Estimated by a model fitted to DFT

Q: What does ML-predicted HSE06 give for the Li_Si-H_i associate in alpha-quartz silicon(IV) oxide (space group P3221, trigonal) (remark: shallow levels aren't counted)?
A: The (0/−1) acceptor level above the valence band is 2.58 eV.

Q: What does ML-predicted HSE06 give for Al on Hf's site next to Sr on Hf's site in monoclinic HfO2 (space group P21/c) (remark: shallow levels aren't counted)?
A: The (0/−1) acceptor level above the valence band is 0.8 eV.

Task: estimate the ML-estimated r2SCAN result for vacancy-assisted diffusion of substitutional Lu on Si sites in elemental silicon (space group Fd-3m, cubic) (diamond-cubic, 2- charge state).
Answer: migration barrier 2.14 eV

Task: estimate the estimated HSE06 result for the Mn_Hf-Cu_i associate in ordered Hf0.5Zr0.5O2 (space group Pc, monoclinic) (ordered alloy) (remark: shallow levels aren't counted).
Answer: (0/−1) acceptor level above the valence band 2.99 eV

Q: What does ML-predicted r2SCAN give for vacancy-assisted diffusion of substitutional O on C sites in carbon (space group Fd-3m, cubic) (diamond-cubic, 1- charge state)?
A: The migration barrier is 5.73 eV.

Task: estimate the ML-HSE06 result for the Fe_i-Li_i associate in monoclinic gallium sesquioxide (remark: shallow levels aren't counted).
Answer: (+3/+2) triple donor level below the conduction band 2.41 eV

Task: estimate the ML-estimated HSE06 result for the Fe_Sn-In_Sn associate in rutile tin(IV) oxide.
Answer: binding energy of the complex for (Fe_Sn-In_Sn)⁺¹ formed from Fe_Sn⁺¹ + In_Sn⁰ (positive = bound) 0.77 eV

Q: What does surrogate HSE06 give for the Mg_Ga-Ni_Ga associate in CuAu-type In0.5Ga0.5As (ordered alloy)?
A: The binding energy of the complex for (Mg_Ga-Ni_Ga)⁻² formed from Mg_Ga⁻¹ + Ni_Ga⁻¹ (positive = bound) is -0.26 eV.